Estimated by a model fitted to DFT

| compound | system | functional | pair binding energy (positive means attraction) for (Cl_C-O_C)^5+ from Cl_C^3+ + O_C^2+ [eV] |
|---|---|---|---|
| 4H-silicon carbide | complex of Cl at the C position and O at the C position (Cl_C–O_C) | ML-HSE06 | -2.2 |